Estimated by a model fitted to DFT

Compound, Theory, Remark, Work of separation (WoS) [J/m^2]
RuO2 (110)/Na (100), surrogate r²SCAN+rVV10, -, 2.12
Ta6S (001)/Mg2Ge (110), surrogate r²SCAN+rVV10, this method failed a lab check: work of separation, 2.85
Ti8C5 (01-12)/AgGaSe2 (101), surrogate r²SCAN+rVV10, this method failed a lab check: work of separation, 2.09
IrGe (011)/ScAl3 (100), surrogate r²SCAN+rVV10, -, 2.93
Nb3B4 (001)/V3Ge (110), surrogate r²SCAN+rVV10, -, 5.45
LiGa (110)/Dy (0001), surrogate r²SCAN+rVV10, -, 1.95
Pb (100)/Pt3Te4 (0001), surrogate r²SCAN+rVV10, -, 0.68
As (0001)/TiAl (001), surrogate r²SCAN+rVV10, -, 2.89
HoHg (100)/Na2Te (111), surrogate r²SCAN+rVV10, this method failed a lab check: work of separation, 0.79
SiTe2 (01-11)/Hf (10-11), surrogate r²SCAN+rVV10, -, 2.86
P63/mmc Ru(0001) on R-3m GeSb2Te4(0001), surrogate r²SCAN+rVV10, this method failed a lab check: work of separation, 1.98
Ni3Sn4 (20-1)/HfIr3 (100), surrogate r²SCAN+rVV10, -, 3.73